crystal, symmetry, case, functional, remark, result
a-Zr0.6Dy0.4O1.54N0.17/Si heterojunction, -, -, ML-r2SCAN with hybrid band edges, a learned potential made the glass; this method failed a lab check; 4f levels left out, electron injection barrier 1.3 eV
amorphous Fe66B30C4, -, -, ML-r2SCAN meta-GGA, a learned potential made the glass, energy of formation ΔEf 0.0 eV atom⁻¹
Os(0001) on top of V2C(110), -, -, ML-r2SCAN+rVV10, this method failed a lab check, ideal work of separation 4.9 J m-2
tetragonal CrNbO4 (chromium niobium oxide), I-4m2, "(1 0 1) face, from the bulk band edges", ML-HSE06 hybrid DFT, -, IP 6.9 eV
rhombohedral Nb4V8P3S24, R3m, -, ML-r2SCAN meta-GGA, -, plasma frequency ωp 0.7 eV
amorphous GaSiS (atomic ratio Ga:Si:S = 31:18:51), -, -, ML-r2SCAN with HSE06's shift, a learned potential made the glass; this method failed a lab check, predicted Tauc-plot optical bandgap 2.1 eV
Nb3Pt on CdSe(0001), -, -, ML-r2SCAN meta-GGA, -, interfacial energy σ 0.5 J m-2
Sr0.5Pb0.5Zr0.75Hf0.25O3/YScO3 heterojunction on a (001) LaScO3 substrate, -, -, an ML model of a dielectric-dependent hybrid + spin-orbit coupling, this method failed a lab check, VBM of the first layer relative to the second layer 0.7 eV
P-3m1 BaMg2As2(0001) on P63/mmc Al5C3N(0001), -, -, ML-r2SCAN+rVV10, this method failed a lab check, ideal work of separation 0.8 J m-2
CsBr(100) [Fm-3m]/Zr5Ge3(10-10) junction, -, -, ML-r2SCAN+rVV10, this method failed a lab check, ideal work of separation 0.8 J m-2
orthorhombic Ba3AuO4 (barium gold oxide), Pmma, "neutral V_O defect, O-rich", ML-r2SCAN meta-GGA, -, formation energy E_f 2.1 eV
HoTe(100)/K2Te(111) junction, -, -, ML-r2SCAN+rVV10, this method failed a lab check, ideal work of separation 0.3 J m-2
amorphous SnGeTeSe (atomic ratio Sn:Ge:Te:Se = 9:35:25:31), -, -, ML-r2SCAN with HSE06's shift, a learned potential made the glass; this method failed a lab check, predicted Tauc-plot optical bandgap 0.6 eV
P42/nmc ZrO2(001) on Fm-3m TiN(100), -, -, ML-r2SCAN+rVV10, this method failed a lab check, ideal work of separation 1.5 J m-2
tetragonal K2NaNbSe4 (potassium sodium niobium selenide), I-42m, -, ML-HSE06 hybrid DFT, -, optical dielectric constant 4.5
monoclinic Sr2GaNbO6 (strontium gallium niobium oxide), P21/c, -, ML-r2SCAN meta-GGA, -, modulus of elasticity in shear 89 GPa
Hf3GeO8, P2/m, -, ML-r2SCANh, -, optical dielectric constant 4.3
monoclinic CaC2O4, P21/c, "neutral V_O defect, O-rich", ML-r2SCAN+U, -, formation energy E_f 4.3 eV
Ca3PN(110)/MgO(100) junction, -, -, ML-r2SCAN+rVV10, this method failed a lab check, ideal work of separation 0.5 J m-2
cubic AcGePSe, Fm-3m, -, ML-r2SCAN+rVV10, without LO-TO splitting, highest phonon wavenumber at q = 0 (without LO–TO splitting) 243 cm^-1
"PbS(100)/BaSnO3(100) heterostructure, fit 2", -, -, ML-r2SCAN+rVV10 with HSE06 band edges, -, VBM of the film relative to the substrate 2.5 eV
Y0.5Bi0.5Sc0.5In0.5O3/AgTaO3 heterojunction on a (001) NaTaO3 substrate, -, -, an ML model of a dielectric-dependent hybrid + spin-orbit coupling, this method failed a lab check, CBM of the second layer relative to the first layer -1.4 eV
tetragonal HoFeB (holmium iron boride), P4/nmm, -, ML-r2SCAN+rVV10, -, ΔEf -0.3 eV atom⁻¹
monoclinic Ca6Si3Ir2Pt, C2/m, -, ML-r2SCAN meta-GGA, -, predicted band-gap energy 0.0 eV
amorphous Zr22Bi9.2Ba5.5O63.3, -, -, ML-r2SCAN+rVV10, a learned potential made the glass, energy of formation ΔEf -3.1 eV atom⁻¹
amorphous InSiTe (atomic ratio In:Si:Te = 2:9:89), -, -, ML-r2SCAN meta-GGA, a learned potential made the glass, static k value 30
IrSi on AlGaSb2(110), -, -, ML-r2SCAN meta-GGA, -, interfacial energy σ 0.9 J m-2
triclinic C6H5K2RbO7, P-1, F_O defect, ML-HSE06 hybrid DFT, further charges may be stable, (+/0) donor level above the valence band 3.2 eV
orthorhombic TiSn7O16 (titanium tin oxide), Immm, "vanadium-on-titanium substitution, in the growth that favours it most", ML-r2SCAN with HSE06 band edges, further charges may be stable, formation energy (EF = Eg/2) 0.1 eV
orthorhombic Pt5RuSn2 intermetallic, Pbam, (0 1 0) face, ML-r2SCAN meta-GGA, -, work function φ 4.8 eV
Au(111) on top of MgF2(100), -, -, ML-r2SCAN+rVV10 with HSE06 band edges, -, n-type barrier height 3.2 eV
Ta3N5(001)/6H SiC(0001)B heterostructure, -, -, ML-r2SCAN+rVV10 with HSE06 band edges, -, VBM of the film relative to the substrate -0.7 eV